{"compound": "ZnRh4La2P3", "space_group": "P-4m2, #115", "method": "ML-r²SCAN", "bare plasma frequency ω_pl [eV]": 3.16}
{"compound": "BaSr2CaPt", "space_group": "Ibam", "method": "ML-r²SCAN", "formation energy per atom [eV per atom]": -0.43}
{"compound": "Cs2CdSnCl6", "space_group": "P1", "method": "ML-r2SCAN+rVV10", "hole effective mass [m₀]": 0.79}
{"compound": "OsTe2", "space_group": "Pnnm, #58", "system": "yttrium on the tellurium site", "method": "ML-HSE06", "remark": "further charges may be stable", "E(−/0) - E_VBM [eV]": 0.10}
{"compound": "CsSmCoS3", "space_group": "Cmcm", "system": "(010) surface", "method": "ML-r2SCAN+rVV10", "remark": "4f levels left out", "valence band maximum below the vacuum level [eV]": 2.61}
{"compound": "Zn3Co4Sc(001) surface", "space_group": "I4/mmm, #139", "method": "ML-LDA", "surface energy [J/m2]": 2.05}
{"compound": "ErCu4Ga", "space_group": "R3m", "system": "(01-12) surface", "method": "ML-r²SCAN", "surface energy [J/m2]": 1.59}
{"compound": "InAlAs (In content 6.25%)/SiGe (Ge content 18.75%) interface on a (001) Si0.21875Ge0.78125 substrate", "method": "ML-HSE06+SOC", "remark": "this method failed a lab check", "valence band offset of In0.0625Al0.9375As with respect to Si0.8125Ge0.1875 [eV]": -0.45}
{"compound": "AlP (110)/TaCr2 interface", "method": "ML-r2SCAN with HSE06 band edges", "remark": "this method failed a lab check", "Schottky barrier to the conduction band [eV]": 0.60}
{"compound": "GaIn3Ac8N12", "space_group": "P21, #4", "method": "ML-r²SCAN", "high-frequency dielectric constant ε_∞ (r2SCAN)": 7.46}
{"compound": "Pd4YSi2", "space_group": "P42/mnm, #136", "method": "ML-r²SCAN", "bare plasma frequency ω_pl [eV]": 3.96}
{"compound": "SnPO3F", "space_group": "P21/c, #14", "system": "neutral oxygen vacancy, O-rich", "method": "ML-r2SCAN+rVV10", "defect formation energy [eV]": 4.35}
{"compound": "DyTaO4", "space_group": "C2/c", "method": "ML-r²SCAN", "formation energy per atom [eV per atom]": -3.58}
{"compound": "non-crystalline LaTiSiOx (La:Ti:Si = 47:40:13)", "method": "an ML model of a learned potential", "mass density [g/cm³]": 5.12}
{"compound": "cubic TaN (100) with a tetragonal LaOF (001) overlayer", "method": "ML-r2SCAN+rVV10", "remark": "this method failed a lab check", "interface separation energy [J/m2]": 1.53}
{"compound": "2L-VS", "method": "ML-r2SCAN+rVV10", "remark": "this method failed a lab check", "separation work [J/m2]": 0.403}